Machine-learning estimates, not calculations

| compound | functional | remark | ideal work of separation [J m⁻²] |
|---|---|---|---|
| CsH (100) covered by Ti5Se4 (100) | estimated r²SCAN+rVV10 | this method failed a lab check: work of separation | 0.49 |